Calculated results with some random noise added

crystal, space group, system, method, remark, result
4H-SiC, -, Be substituting for Si paired with substitutional P on the C sublattice, approximate HSE06, -, E_B (neutral) 4.56 eV
bixbyite Y2O3, -, nearest-neighbour configuration of a vacant O site and substitutional Ge on the Y site, approximate HSE06, some electrons of Ge_Y(-3) may be the host's own, complex binding energy for total charge -3 1.88 eV
zinc-blende CdTe, -, Sn_i(+2), approximate r2SCAN, -, kinetic barrier to long-range diffusion (in all three dimensions) 0.53 eV
"zircon, ZrSiO4", -, substitutional La on the Zr sublattice next to N in place of one O atom, approximate HSE06, La_Zr–N_O(+4) may not be converged; the host may rearrange around La_Zr–N_O(+4); N_O(+5) can rearrange into a lower defect; N_O(+5) may not be converged; the host may rearrange around N_O(+5), binding energy of the +4 complex 1.19 eV
GaAs, -, "W interstitial in the +2 charge state, zinc-blende, unpaired electrons: 2", approximate HSE06, "The search reached its limit of time before it had tried every likely hop, so a lower path is likelier than usual; If the spin changes on the way, to 4 unpaired electrons, the barrier in r2SCAN could be as low as 1.17 eV; If the spin changes on the way, to 4 unpaired electrons, the barrier in HSE06 could be as low as 1.24 eV", kinetic barrier to long-range diffusion (in all three dimensions) 1.51 eV
alpha-Al2O3, -, complex of a hafnium atom occupying an aluminum site and a Si_Al substitution, approximate HSE06, Hf_Al–Si_Al(-4) can rearrange into a lower defect; some electrons of Hf_Al–Si_Al(-4) may be the host's own, -2/-4 level relative to the VBM 7.9 eV
HfZrO4, Pc, "Sr_Hf substitutional defect paired with the La-on-Zr substitution at nearest-neighbour distance, an ordered alloy", approximate HSE06, -, binding energy for La_Zr(0) + Sr_Hf(0) → La_Zr–Sr_Hf(0) 0.59 eV
2H-AlN, -, Be_Al-Mg_Al pair, approximate HSE06, -, transition level below conduction band (0/-1) 4.98 eV
zinc-blende AlAs, -, empty As lattice site directly beside O at a site normally held by As, approximate HSE06, the host may rearrange around O_As–v_As(0); O_As–v_As can rearrange into a lower defect, neutral-state association energy 1.18 eV
diamond cubic Si, Fd-3m, F interstitial and one S atom in place of a host Si atom side by side, approximate HSE06, -, pair binding energy (S_Si(+1) + F_i(-1) → S_Si–F_i(0)) 1.72 eV
baddeleyite (ZrO2), -, Nb_Zr-H_i pair, approximate HSE06, -, binding energy when E_F lies at the host's own trapped hole's level 0.05 eV
orthorhombic YF3, -, "Ta_i in charge state +2, unpaired electrons: 1", approximate HSE06, -, migration enthalpy (along [0 1 0]) 1.34 eV